amorphous Al₀.₉₄Li₀.₀₆O₁.₄₄ | ML-r²SCAN+rVV10 (remark: a learned potential made the glass) | Young's modulus 156 GPa
amorphous Pb₀.₄₃Ge₀.₃₅La₀.₁₁W₀.₁₁O₁.₆₃ | ML-r²SCAN+rVV10 (remark: a learned potential made the glass) | Young's modulus 40.7 GPa
amorphous Si₀.₄₇Al₀.₃₆Ca₀.₁₇O₁.₆₅ | ML-r²SCAN+rVV10 (remark: a learned potential made the glass) | Young's modulus 81 GPa
amorphous C₀.₇₁Sr₀.₂₉ (mass density 2.052 g cm⁻³) | ML-r²SCAN+rVV10 (remark: a learned potential made the glass) | Young's modulus 69 GPa